Machine-learning estimates, not calculations

| Compound | Symmetry | Case | Method | Remark | Result |
|---|---|---|---|---|---|
| zinc-blende ZnTe | F-43m, cubic | Br_i migration, singly negative | estimated r²SCAN | - | migration barrier 0.97 eV |
| w-AlN | - | W–Ge defect pair (W_Al–Ge_Al) | surrogate HSE | - | binding energy (positive if they attract) (Fermi level at mid-gap) -0.45 eV |
| hexagonal BN | P63/mmc, hexagonal | Co_i migration, triply positive | ML-predicted HSE | - | migration barrier 0.67 eV |
| HfZrO4 | Pc | O on Zr's site next to interstitial O, an ordered alloy | ML-predicted HSE | shallow levels aren't counted | transition level above valence band (0/-2) 2.11 eV |
| B1 MgO | - | Fe–Cl defect pair (Fe_i–Cl_O) | ML-estimated HSE | shallow levels aren't counted | transition level above valence band (+1/0) 6.49 eV |
| θ-Al2O3 | C2/m, monoclinic | Re–C defect pair (Re_Al–C_O) | estimated HSE | - | binding energy (positive if they attract) (C_O(0) + Re_Al(+1) → C_O–Re_Al(+1)) 1.72 eV |
| hexagonal La2O3 | P-3m1, trigonal | O–C defect pair (O_i–C_La) | estimated HSE | - | binding energy (positive if they attract) (C_La(+1) + O_i(-2) → C_La–O_i(-1)) 1.36 eV |
| zinc-blende ZnS | - | Li–Fe defect pair (Li_i–Fe_i) | ML-estimated HSE | shallow levels aren't counted | transition level above valence band (+3/+2) 0.41 eV |
| SiC | P63mc | Fe migration by the interstitial mechanism, 4H, charge +1 | estimated r²SCAN | - | migration barrier 2.27 eV |
| molybdenite (MoS2) | P63/mmc, hexagonal | W–Re defect pair (W_Mo–Re_Mo) | ML-predicted HSE | - | binding energy (positive if they attract) (Fermi level at mid-gap) -0.19 eV |
| monoclinic HfO2 | - | Re–Mg defect pair (Re_Hf–Mg_Hf) | ML-HSE | - | binding energy (positive if they attract) (Mg_Hf(-2) + Re_Hf(+1) → Mg_Hf–Re_Hf(-1)) 0.63 eV |
| monoclinic ZrO2 | P21/c, monoclinic | W_i migration, net charge +4 | ML-predicted r²SCAN | - | migration barrier 2.47 eV |